Estimated by a model fitted to DFT

We ran surrogate r2SCAN+rVV10 on Cu3Au(111) on a CdAs2(100) substrate (remark: this method failed a lab check: work of separation) and found that its work of interfacial separation is 1.5 J/m².
When AgScO2(01-12) on a KCl(100) substrate is calculated with surrogate r2SCAN+rVV10, the work of interfacial separation is 0.46 J/m².
When BaPd(010) on a MgTe2(100) substrate is calculated with surrogate r2SCAN+rVV10 (remark: this method failed a lab check: work of separation), the work of interfacial separation is 1.6 J/m².
When Li(110) on a LaCu2(0001) substrate is calculated with surrogate r2SCAN+rVV10, the work of interfacial separation is 1.85 J/m².
We ran surrogate r2SCAN+rVV10 on LuPd(110) on a FePt(100) substrate and found that its work of interfacial separation is 3.61 J/m².
When Ir2P(110) on a TiS3(001) substrate is calculated with surrogate r2SCAN+rVV10 (remark: this method failed a lab check: work of separation), the work of interfacial separation is 1.2 J/m².
We ran surrogate r2SCAN+rVV10 on TaRu(101) on a CoSi2(110) substrate and found that its work of interfacial separation is 4.63 J/m².
When Ba3P4(010) on a BaS(100) substrate is calculated with surrogate r2SCAN+rVV10, the work of interfacial separation is 0.47 J/m².
We ran surrogate r2SCAN+rVV10 on Pm-3m NdHg(110) on I-43d Th3Sb4(110) (remark: this method failed a lab check: work of separation) and found that its work of interfacial separation is 1.57 J/m².
When W2C(101) on a ZnAl2S4(111) substrate is calculated with surrogate r2SCAN+rVV10 (remark: this method failed a lab check: work of separation), the work of interfacial separation is 2.38 J/m².
When PtCoO2(0001) on a TiAl(001) substrate is calculated with surrogate r2SCAN+rVV10, the work of interfacial separation is 7.89 J/m².
We ran surrogate r2SCAN+rVV10 on Pd(100) on a CdCl2(0001) substrate (remark: this method failed a lab check: work of separation) and found that its work of interfacial separation is 0.54 J/m².
We ran surrogate r2SCAN+rVV10 on I-42d CuInS2(101) on P-3m1 SnSe2(0001) and found that its work of interfacial separation is 0.27 J/m².
We ran surrogate r2SCAN+rVV10 on MnPt(101) on a PrBr3(11-20) substrate (remark: this method failed a lab check: work of separation) and found that its work of interfacial separation is 0.4 J/m².
When the Zr(0001)–γ-LiAlO2-type LiAlO2(100) interface is calculated with surrogate r2SCAN+rVV10 (remark: this method failed a lab check: a work of adhesion's change between two substrates), the work of separation (WoS) is 0.95 J/m².
When PtCoO2(01-12) on a Ti2C(110) substrate is calculated with surrogate r2SCAN+rVV10, the work of interfacial separation is 3.79 J/m².